Predictions of a model fitted to DFT for possibly hypothetical materials

Calculations on Zr5Si3 deposited on H-terminated diamond(111) with ML-r²SCAN yield a specific interfacial energy of 0.87 J m⁻².
With ML-r2SCAN+rVV10 with HSE06 band edges, we obtain for a film of Rh(111) on BeAl2O4(100) a φBn of 5.60 eV.